# Predictions of a model fitted to DFT (not calculations)

## Nb6C5 on Cd2SeTe(001)
ML-r²SCAN with HSE06 band edges results
remark: this method failed a lab check
electron injection barrier: -0.06 eV

## amorphous Ti0.54La0.39Al0.07O1.77
ML-r²SCAN+rVV10 results
remark: a learned potential made the glass
energy of formation from the elements: -3.55 eV per atom

## amorphous Y0.84Hf0.08Ti0.08O1.58
ML-r2SCAN meta-GGA results
remark: a learned potential made the glass
dielectric constant κ (static): 19.4

## BaY6Si3B6O24F2 (11-20) (P3m1), from the bulk band edges
ML-r2SCAN meta-GGA results
VBM depth below vacuum: 6.63 eV

## CaW6O12 (R-3c)
ML-r2SCAN meta-GGA results
isotope-pure κph at T = 300 K, averaged over directions (BTE, r2SCAN): 5.9 W/(m K)

## Ba3Ca6SnPt4 (P4mm)
ML-r2SCAN meta-GGA results
plasma frequency: 1.97 eV

## Ba2La2In5Ag2 (P-1)
ML-r2SCAN meta-GGA results
plasma frequency: 2.13 eV

## amorphous Sb20Ge18Se56S6
ML-r²SCAN+rVV10 results
remark: a learned potential made the glass
gravimetric density: 4.56 g/cm3

## gallium(II) sulfide (110) (Pnnm), from the bulk band edges
ML-r2SCAN meta-GGA results
VBM depth below vacuum: 6.04 eV

## amorphous Si0.46Sr0.41La0.13OxNy (N/(N+O) = 0.21)
ML-r2SCAN meta-GGA results
remark: a learned potential made the glass
form. energy: -2.80 eV per atom

## Ag2CdSiTe4 (I-42m), Ce dopant on a Cd site
ML-DD-RSH-CAM results
remark: further charges may be stable
(+/0) donor level above the valence band: 1.11 eV

## InFe3Os2O9 (C2/c)
ML-HSE06 hybrid DFT results
remark: without LO-TO splitting
ω_max(Γ): 756 1/cm

## Fm-3m NaF(100) on Pnma SrCaSi(001)
ML-r²SCAN+rVV10 with HSE06 band edges results
valence band step from SrCaSi to NaF: -6.80 eV

## Sb2Se (F4_132)
ML-PBEsol + spin-orbit coupling results
electrical resistivity at 300 K: 42.6 μΩ cm

## La2Zn2Ni7Ge2 (P4/nmm)
ML-r2SCAN meta-GGA results
plasma frequency: 3.20 eV

## film of amorphous Ga0.7Tc0.3Se1.65 on GaAs
ML-r²SCAN with hybrid band edges results
remark: a learned potential made the glass; this method failed a lab check
conduction band step from GaAs to Ga0.7Tc0.3Se1.65: 1.08 eV

## Zn3Mg2NO6 (13-1) (C2/m)
ML-r2SCAN meta-GGA results
surface energy: 0.89 J m-2

## Ba3In2O5ClH (101) (I4mm)
ML-r2SCAN meta-GGA results
surface energy: 0.68 J m-2

## Zn5As4 (P-43m), (100) surface
ML-r2SCAN meta-GGA results
surface energy: 0.44 J m-2

## CsBe2GaF8 (P4/mmm)
ML-r2SCAN meta-GGA results
static dielectric constant ε0: 5.17

## amorphous Ti0.55La0.28Nb0.17O1.945
ML-r²SCAN with HSE06's shift results
remark: a learned potential made the glass; this method failed a lab check
estimated Tauc gap: 4.28 eV

## V6Mn5Ge (Immm), (101) surface
ML-BEEF-vdW, on RPBE's structures results
energy of adsorption Ead of oxygen at the BEEF-vdW level: -2.29 eV

## amorphous As27Ge19Se9Te45
an ML model of a learned potential results
specific mass: 5.04 g/cm3

## Be3Te3As4 (P-62c), As monovacancy
ML-r²SCAN with HSE06 band edges results
remark: further charges may be stable
(+/0) donor level above the valence band: 0.26 eV